* Sc16In7CuSi8 (Cm), (201) surface: an ML model of the study of adsorption in HSE06+D4 (starting from r2SCAN's structures) adsorption energy of O by HSE06+D4 -2.65 eV
* rhombohedral Fe₃Co₂Ga₃ (12-32) surface (R3m): ML-RPBE adsorption energy of H by RPBE -0.51 eV